Approximate values from a learned model for real and hypothetical materials (not calculations)

When a crystalline ReZr gate on HfO$_2$ is calculated with ML-DFT-r2SCAN (remark: a learned potential made the glass), the unrelaxed work of separation is 3.96 J/m^2.

When a Hf$_3$Zr gate on Al$_2$O$_3$ is calculated with ML-DFT-r2SCAN (remark: a learned potential made the glass), the unrelaxed work of separation is 3.83 J/m^2.

We ran ML-DFT-r2SCAN on a Sn$_3$Nb gate on Al$_2$O$_3$ (remark: a learned potential made the glass) and found that its unrelaxed work of separation is 0.42 J/m^2.

We ran ML-DFT-r2SCAN on a crystalline LuRh gate on ZrO$_2$, with 4.5 O/nm² at the interface (remark: a learned potential made the glass) and found that its unrelaxed work of separation is 4.44 J/m^2.

When a Nb$_3$Mg gate on SiO$_2$ is calculated with ML-DFT-r2SCAN (remark: a learned potential made the glass), the unrelaxed work of separation is 1.55 J/m^2.

We ran ML-DFT-r2SCAN on BaZr on amorphous SiO2 (remark: a learned potential made the glass) and found that its unrelaxed work of separation is 2.57 J/m^2.

We ran ML-DFT-r2SCAN on a HfTa gate on Al$_2$O$_3$, with 4.5 O/nm² at the interface (remark: a learned potential made the glass) and found that its unrelaxed work of separation is 2.83 J/m^2.

We ran ML-DFT-r2SCAN on a Cu$_3$Mo gate on HfO$_2$ (remark: a learned potential made the glass) and found that its unrelaxed work of separation is 1.41 J/m^2.

We ran ML-DFT-r2SCAN on a largely disordered Sr$_3$Al gate on Al$_2$O$_3$ (remark: a learned potential made the glass) and found that its unrelaxed work of separation is 2.91 J/m^2.

We ran ML-DFT-r2SCAN on a crystalline HfAg gate on Al$_2$O$_3$ (remark: a learned potential made the glass) and found that its unrelaxed work of separation is 2.62 J/m^2.

We ran ML-DFT-r2SCAN on a crystalline TaWN$_2$ gate on HfSiO$_4$, with 2 O/nm² at the interface (remark: a learned potential made the glass) and found that its unrelaxed work of separation is 1.02 J/m^2.

We ran ML-DFT-r2SCAN on a crystalline TiBeN$_2$ gate on HfO$_2$, with 2 O/nm² at the interface (remark: a learned potential made the glass) and found that its unrelaxed work of separation is 3.99 J/m^2.

We ran ML-DFT-r2SCAN on a Sb$_3$Y gate on ZrO$_2$ (remark: a learned potential made the glass) and found that its unrelaxed work of separation is 1.49 J/m^2.

We ran ML-DFT-r2SCAN on a crystalline InY gate on HfO$_2$ (remark: a learned potential made the glass) and found that its unrelaxed work of separation is 3.13 J/m^2.

We ran ML-DFT-r2SCAN on a VCr gate on HfO$_2$, with 4.5 O/nm² at the interface (remark: a learned potential made the glass) and found that its unrelaxed work of separation is 3.33 J/m^2.

We ran ML-DFT-r2SCAN on a Rh$_3$Al gate on SiO$_2$ (remark: a learned potential made the glass) and found that its unrelaxed work of separation is 0.75 J/m^2.

We ran ML-DFT-r2SCAN on a Bi$_3$Sb gate on Al$_2$O$_3$ (remark: a learned potential made the glass) and found that its unrelaxed work of separation is 0.24 J/m^2.

We ran ML-DFT-r2SCAN on an Ir$_3$W gate on SiO$_2$ (remark: a learned potential made the glass) and found that its unrelaxed work of separation is 0.77 J/m^2.

We ran ML-DFT-r2SCAN on a Ru$_3$Hf gate on Al$_2$O$_3$ (remark: a learned potential made the glass) and found that its unrelaxed work of separation is 2.40 J/m^2.

When an Ir$_3$Nb gate on HfSiO$_4$ is calculated with ML-DFT-r2SCAN (remark: a learned potential made the glass), the unrelaxed work of separation is 1.44 J/m^2.

We ran ML-DFT-r2SCAN on a Mo$_3$Zn gate on HfO$_2$ (remark: a learned potential made the glass) and found that its unrelaxed work of separation is 1.83 J/m^2.

We ran ML-DFT-r2SCAN on a Fe$_3$Zr gate on Al$_2$O$_3$ (remark: a learned potential made the glass) and found that its unrelaxed work of separation is 2.91 J/m^2.

When a crystalline AuNb gate on Al$_2$O$_3$, with 7 O/nm² at the interface is calculated with ML-DFT-r2SCAN (remark: a learned potential made the glass), the unrelaxed work of separation is 2.59 J/m^2.

We ran ML-DFT-r2SCAN on a crystalline Ti$_3$Ta gate on HfO$_2$ (remark: a learned potential made the glass) and found that its unrelaxed work of separation is 4.29 J/m^2.